Surrogate-model predictions

1. fcc Al(100)/chalcopyrite CuAlTe2(001): estimated r²SCAN+rVV10 (remark: this method failed a lab check: work of separation) work of separation 0.87 J/m²
2. WC-type MoP(0001)/rhombohedral RbPrSe2(0001): estimated r²SCAN+rVV10 (remark: this method failed a lab check: work of separation) work of separation 0.66 J/m²
3. fcc Al(100)/cubic RuS2(100): estimated r²SCAN+rVV10 (remark: this method failed a lab check: work of separation) work of separation 1.79 J/m²
4. cubic Fe4N(111)/tetragonal MnIr(110): estimated r²SCAN+rVV10 work of separation 4.56 J/m²